Estimates, from a fitted model

For each compound: ML-estimated total thermal conductivity [W m⁻¹ K⁻¹]; ML-estimated tensile modulus [GPa]; ML-estimated bulk modulus [gigapascals]; ML-estimated fusion temperature [kelvin]
Nb₆K₅Sm₃O₂₂: 1.5 136 96 1700
Li₀.₈Ag₀.₂InO₂: 3.6 127 120 1600
K3GaPt5: 23 90 93 1300
Ni₂Se₃: 9 91 83 1000
Cu₃SnP₇: 3.3 122 79 1000
Cu2Pd: 220 130 156 1300
Gd₂.₉₉Pb₀.₀₁Fe₅O₁₂: 4.6 183 157 1900
CrClF6: 1.3 16.5 11.5 280
KCdAs: 2.5 46.7 31.3 1100
Nd₀.₂₄Zr₁.₇₆Sb: 6.4 141 99 2200
KAsS₂: 1.5 20.4 15.2 690
Mn₂S₇: 2.9 68 45.7 920
LuBr₃ [#148]: 1.5 24.1 16.4 1200
Zn₀.₉Hg₀.₁S: 3.3 82 75 1700
Na₃YbAs₂: 1.9 53 36.4 1200
NiSiSe3: 4.2 55 37.9 1200
Ba₂₁Cd₄Bi₁₈: 0.64 41.1 30.8 1300
AgGa₂Te₃Br: 0.78 36.1 26.4 910
Re₀.₈₂W₀.₁₈C: 31 559 421 2800
Ni0.01Cu0.99: 360 130 140 1300
Zr₆.₂₂Mn₀.₆₅₇Zn₀.₀₇₃Te₂.₀₅: 4.8 147 108 1900
Zr₃Cu₃Sb₄: 4.3 141 97 1600
SrSnS₂: 1.4 57 43.6 1300
PbGeTe₃: 0.54 30.5 26.6 810
TbPtSb [F-43m]: 3.0 133 114 2000
NbCu3Se0.06S3.94: 3.8 62 43.1 1400
YbGeTe3 [R-3]: 1.0 39.9 32.6 1100
CuAgO [Cmcm]: 2.2 28.1 76 1100
YZn9As7: 2.2 92 67 1400
NdAgMo₂O₈: 1.5 79 86 1300
Sr₃La₆SiSe₁₄: 0.8 70 55 1700
Mn₃P₀.₉₆As₀.₀₄: 3.6 177 117 1400